Estimated by a model fitted to DFT

When a complex of an Ag atom occupying a C site and Mg substituting for C in C in Fd-3m is calculated with ML-estimated HSE06, the complex binding energy for total charge -3 is 3.8 eV.
When S in place of one O atom beside substitutional P on the O sublattice in bixbyite Y2O3 is calculated with ML-estimated HSE06, the association energy for P_O(+1) + S_O(0) → P_O–S_O(+1) is 1.27 eV.
When the nearest-neighbour pair of Fe substituting for Al and the O_i defect in α-Al2O3 in R-3c is calculated with ML-HSE06, the neutral binding energy is 0.47 eV.
We ran ML-predicted HSE06 on substitutional P on the B sublattice beside Mo at a B site in h-BN in P63/mmc and found that its complex binding energy, Mo_B(+1) + P_B(0) → Mo_B–P_B(+1) is 1.18 eV.
We ran surrogate HSE06 on the Al_Hf-Be_i complex in monoclinic HfO2 and found that its complex binding energy, Al_Hf(0) + Be_i(+2) → Al_Hf–Be_i(+2) is 0.79 eV.
We ran ML-predicted HSE06 on W on the Si sublattice and a single O vacancy on neighbouring sites in sinoite (Si2N2O) and found that its binding energy for W_Si(+2) + v_O(0) → W_Si–v_O(+2) is 1.49 eV.
When the Na_Si-V_Hf pair in hafnon (HfSiO4) is calculated with ML-HSE06, the binding energy when E_F lies at the conduction band's bottom is -2.14 eV.
We ran ML-predicted HSE06 on an extra, interstitial H atom beside substitutional Si on the Sn sublattice in rutile SnO2 and found that its fixed-charge binding energy for Si_Sn(0) + H_i(+1) → Si_Sn–H_i(+1) is 0.49 eV.